Neural-network predictions for real and hypothetical materials (not first-principles results):

1. CoSn2F11 (Ibam): ML-r²SCAN+U mean electron mass 22.4 m_e
2. AgAlHg2Se4 (I-42m): ML-r²SCAN+rVV10, without spin-orbit coupling, over all directions mean electron mass 0.077 m_e
3. β-dirubidium oxalate: ML-r²SCAN+rVV10 mean electron mass 1.92 m_e
4. BF28NSb4Sr2 (P21/c): ML-r²SCAN+rVV10 mean electron mass 14.7 m_e
5. O6PtSrW (P31c): ML-DFT-r2SCAN mean electron mass 4.0 m_e
6. LiRb2AsCl6 (P-3m1): ML-r²SCAN+rVV10 mean electron mass 0.79 m_e
7. C4H9NO2S (P-1): ML-DFT-r2SCAN mean electron mass 3.7 m_e
8. MgSc2(SeO3)4 (Pc): ML-DFT-r2SCAN mean electron mass 4.8 m_e
9. Ca2O21P6Se3Zn4 (C2/c): ML-DFT-r2SCAN mean electron mass 3.5 m_e
10. B3Rb3SSe10Te2 (P-1): ML-r²SCAN+rVV10 mean electron mass 1.24 m_e
11. CsF6InNi (P312): ML-DFT-r2SCAN mean electron mass 0.67 m_e
12. Ag2F4O2Ru (C2/m): ML-r²SCAN+rVV10 mean electron mass 4.0 m_e
13. Br3ClN2Sb2 (P42/n): ML-r²SCAN+rVV10 mean electron mass 0.56 m_e
14. BeF4Sn (P21/m): ML-r²SCAN+rVV10 mean electron mass 1.01 m_e
15. Gd14Mg7O48Pb8SrTi2 (R3): ML-DFT-r2SCAN mean electron mass 0.85 m_e
16. Br6CeCs2Li (Fm-3m): ML-r²SCAN+U+rVV10 mean electron mass 37 m_e
17. GaO2Tl (Ima2): ML-DFT-r2SCAN mean electron mass 0.60 m_e
18. C7H11YN2O2Se (P-1): ML-r²SCAN+rVV10 mean electron mass 5.1 m_e
19. K9Ti3InF26 (Pcca): ML-DFT-r2SCAN mean electron mass 48 m_e
20. Ge9(ClO4)2F16 (R-3): ML-r²SCAN+rVV10 mean electron mass 0.97 m_e
21. HfMg2BeO5 (P212121): ML-DFT-r2SCAN mean electron mass 1.58 m_e
22. As6Be15Sb4 (P-4m2): ML-DFT-r2SCAN mean electron mass 0.36 m_e
23. H24Ir3O28Ra6Si3 (P21/c): ML-DFT-r2SCAN mean electron mass 19.4 m_e
24. F4FePb (I4/mcm): ML-r²SCAN+U mean electron mass 0.70 m_e